{"formula": "Mg2SiO4", "sg": "I4/mmm", "case": "(001) surface", "xc": "ML-r²SCAN+U", "surface energy [J/m^2]": 0.98}